# A fitted model's guesses for known or invented materials

[ML-r²SCAN] Rb₂₄La₇WSb₁₆O₄₈ (Cm, no. 8): widest gap in the phonon density of states = 70 cm⁻¹
[ML-r2SCAN+rVV10] CaPb₃O₄ (P4/nmm, no. 129): widest gap in the phonon density of states = 11 cm⁻¹